These calculated values have been blurred a little, so none is exact

Compound	Space group	Case	Theory	Remark	Result
orthorhombic YF3	-	B(i) in the -1 charge state, unpaired electrons: 2	approximate r2SCAN	In HSE06 the form with 0 unpaired electrons is 0.13 eV lower, and its own barrier is 1.29 eV	activation energy for migration (within the (1 0 0) plane) 1.1 eV
AlAs	F-43m	Cr migration by the interstitial mechanism, zinc-blende, charge +1, unpaired electrons: 5	approximate HSE06	-	migration barrier (in all three dimensions) 0.49 eV